Approximate values from a learned model for known or invented materials.

Crystal, Theory, Valence band offset ΔEv (positive if lower in SrSe) [eV]
Fm-3m NaF(100) on Fm-3m SrSe(100), ML-r2SCAN+rVV10 with HSE06 band edges, -4.66